Estimated by a model fitted to DFT

HfO2 (space group Pca21), N on O's site next to Sc on Hf's site
functional: ML-predicted HSE06
remark: shallow levels aren't counted
transition level above valence band (-1/-2): 2.24 eV

alpha-alumina, Li–Mg complex (Li<sub>Al</sub>–Mg<sub>Al</sub>)
functional: estimated HSE06
remark: shallow levels aren't counted
transition level above valence band (-1/-2): 1.71 eV

2H-MoS2 (space group P63/mmc), Na on Mo's site next to Se on S's site
functional: ML-predicted HSE06
remark: shallow levels aren't counted
transition level above valence band (-1/-2): 0.76 eV

sinoite (disilicon dinitride oxide), In–In complex (In<sub>Si</sub>–In<sub>Si</sub>)
functional: ML-HSE06
remark: shallow levels aren't counted
transition level above valence band (0/-1): 1.07 eV

4H-SiC (space group P63mc), B on Si's site next to Ru on Si's site
functional: ML-HSE06
remark: shallow levels aren't counted
transition level above valence band (+1/0): 1.36 eV

cubic diamond (carbon), Ru–S complex (Ru<sub>C</sub>–S<sub>C</sub>)
functional: ML-estimated HSE06
remark: shallow levels aren't counted
transition level above valence band (-1/-2): 4.88 eV

c-boron nitride, Mo–O complex (Mo<sub>B</sub>–O<sub>N</sub>)
functional: ML-predicted HSE06
remark: shallow levels aren't counted
transition level above valence band (+4/+3): 0.05 eV

rhombohedral perovskite lanthanum aluminate, Ta–W complex (Ta<sub>La</sub>–W<sub>Al</sub>)
functional: estimated HSE06
remark: shallow levels aren't counted
transition level above valence band (-2/-3): 5.23 eV

diamond-cubic Ge (space group Fd-3m), B on Ge's site next to interstitial C
functional: ML-estimated HSE06
remark: shallow levels aren't counted
transition level above valence band (0/-1): 0.52 eV

monoclinic gallium oxide, Zr–Mn complex (Zr<sub>Ga</sub>–Mn<sub>i</sub>)
functional: ML-estimated HSE06
remark: shallow levels aren't counted
transition level above valence band (+3/+2): 2.2 eV

alpha-quartz silica, Be–Sn complex (Be<sub>Si</sub>–Sn<sub>Si</sub>)
functional: surrogate HSE06
remark: shallow levels aren't counted
transition level above valence band (+1/0): 0.2 eV

Si (silicon), Bi–Co complex (Bi<sub>Si</sub>–Co<sub>i</sub>)
functional: estimated HSE06
remark: shallow levels aren't counted
transition level above valence band (+2/+1): 0.71 eV

cuprite (cuprous oxide), La–C complex (La<sub>Cu</sub>–C<sub>i</sub>)
functional: surrogate HSE06
remark: shallow levels aren't counted
transition level above valence band (+1/0): 0.49 eV

InP (indium phosphide), F–Ga complex (F<sub>P</sub>–Ga<sub>In</sub>)
functional: surrogate HSE06
remark: shallow levels aren't counted
transition level above valence band (+2/0): 0.91 eV

β-silicon nitride, C–C complex (C<sub>N</sub>–C<sub>Si</sub>)
functional: ML-estimated HSE06
remark: shallow levels aren't counted
transition level above valence band (0/-1): 2.16 eV

wurtzite GaN (space group P63mc), I on N's site next to In on Ga's site
functional: ML-HSE06
remark: shallow levels aren't counted
transition level above valence band (+2/0): 2.83 eV

AlN (aluminum nitride), Sn–Ta complex (Sn<sub>Al</sub>–Ta<sub>Al</sub>)
functional: ML-predicted HSE06
remark: shallow levels aren't counted
transition level above valence band (-1/-2): 5.58 eV

monoclinic zirconia, Ta–Cr complex (Ta<sub>Zr</sub>–Cr<sub>i</sub>)
functional: estimated HSE06
remark: shallow levels aren't counted
transition level above valence band (0/-1): 4.79 eV

rutile tin dioxide, In–Cr complex (In<sub>Sn</sub>–Cr<sub>i</sub>)
functional: estimated HSE06
remark: shallow levels aren't counted
transition level above valence band (+2/+1): 1.98 eV

cubic yttrium oxide, Ca–Zn complex (Ca<sub>Y</sub>–Zn<sub>Y</sub>)
functional: estimated HSE06
remark: shallow levels aren't counted
transition level above valence band (+1/0): 0.72 eV

HfZrO<sub>4</sub> (HZO) (space group Pc, No. 7), W–vacancy complex (W<sub>Zr</sub>–V<sub>O</sub>), ordered alloy
functional: ML-predicted HSE06
remark: shallow levels aren't counted
transition level above valence band (+2/+1): 3.49 eV

C-type scandium oxide, Ga–Cu complex (Ga<sub>O</sub>–Cu<sub>i</sub>)
functional: surrogate HSE06
remark: shallow levels aren't counted
transition level above valence band (-2/-4): 5.65 eV

HfSiO<sub>4</sub> (hafnium silicate) (space group I4<sub>1</sub>/amd, No. 141), Fe–vacancy complex (Fe<sub>Hf</sub>–V<sub>Hf</sub>)
functional: ML-predicted HSE06
remark: shallow levels aren't counted
transition level above valence band (0/-1): 1.44 eV

fluorite CeO2, Li substitutional on Ce adjacent to a Cu substitutional on Ce
functional: ML-predicted HSE06
remark: shallow levels aren't counted
transition level above valence band (-2/-3): 1.66 eV